| Compound | Space group | Theory | Predicted lowest direct bandgap [eV] |
|---|---|---|---|
| Na2PdRh2Se6 | C2/m | ML-r²SCAN | 0.75 |
| RaMg(CO3)2 | R-3m | ML-HSE | 6.13 |